Neural-network predictions for real and hypothetical materials (not first-principles results)

We ran ML-r²SCAN on Cu$_{3}$ScS$_{3}$ in R$\bar{3}$ and found that its high-frequency dielectric constant ε$_{∞}$ (r2SCAN) is 10.5.

When tribarium tungstate in P2$_{1}$/c is calculated with ML-r²SCAN, the high-frequency dielectric constant ε$_{∞}$ (r2SCAN) is 4.20.

We ran ML-r²SCAN on ordered Ge$_{0.625}$Si$_{0.375}$O$_{2}$ in Pc and found that its high-frequency dielectric constant is 2.47.

We ran ML-r²SCAN on Mo3ReAsTe7 in Pm and found that its high-frequency dielectric constant ε$_{∞}$ (r2SCAN) is 15.8.

We ran ML-HSE on barium cobaltite in P6$_{3}$/mmc and found that its high-frequency dielectric constant is 5.20.

We ran ML-r²SCAN on TmO(O$_{2}$) in C2/m and found that its high-frequency dielectric constant is 3.88.

We ran ML-r2SCAN+U on Ba$_{6}$Ra$_{4}$Ca$_{5}$Br$_{10}$O$_{10}$ in I4/mmm and found that its high-frequency dielectric constant is 3.53.

When Nb$_{2}$Te$_{3}$O$_{11}$ in P2$_{1}$2$_{1}$2 is calculated with ML-r²SCAN, the high-frequency dielectric constant ε$_{∞}$ (r2SCAN) is 4.62.

When Sr$_{4}$OF$_{6}$ in P2$_{1}$2$_{1}$2$_{1}$ is calculated with ML-r²SCAN, the high-frequency dielectric constant is 2.31.

We ran ML-PBE0 on RaLuAcHfO$_{6}$ in F$\bar{4}$3m and found that its high-frequency dielectric constant is 4.08.

When Tl2B6PbO13 in Pnma is calculated with ML-HSE, the high-frequency dielectric constant is 3.41.

When TlLuP$_{2}$S$_{6}$ in P$\bar{1}$ is calculated with ML-HSE, the high-frequency dielectric constant is 5.41.

When ZnAlNbO$_{5}$ in Cc is calculated with ML-r²SCAN, the high-frequency dielectric constant ε$_{∞}$ (r2SCAN) is 4.25.

When NaCaI$_{3}$ in R$\bar{3}$ is calculated with ML-r²SCAN, the high-frequency dielectric constant is 3.32.

We ran ML-r2SCAN and HSE06 on Ca6Be9CoC3N7 in P21/c and found that its high-frequency dielectric constant is 5.89.

When SrTaF7 in Pa-3 is calculated with ML-r²SCAN, the high-frequency dielectric constant is 2.45.

When CaTi(AsO$_{4}$)$_{2}$ in P2$_{1}$/m is calculated with ML-r2SCAN+U and HSE06, the high-frequency dielectric constant is 3.38.

When Y2ScSbO7 in Imma is calculated with ML-r²SCAN, the high-frequency dielectric constant is 4.02.

We ran ML-r²SCAN on Al3Te4 in P212121 and found that its high-frequency dielectric constant ε$_{∞}$ (r2SCAN) is 7.22.

When La$_{2}$CaPdO$_{6}$ in P2$_{1}$ is calculated with ML-HSE, the high-frequency dielectric constant is 4.83.

We ran ML-r2SCAN+U on Ra$_{2}$YUO$_{6}$ in I4/m and found that its high-frequency dielectric constant is 4.23.

We ran ML-r2SCANh on silicon monotelluride in Pbca and found that its high-frequency dielectric constant is 8.6.

When Gd$_{2}$ZrO$_{5}$ in Cmcm is calculated with ML-r2SCAN and HSE06, the high-frequency dielectric constant is 3.56.

We ran ML-HSE on Cs3KOs2O4F8 in Cmc21 and found that its high-frequency dielectric constant is 2.42.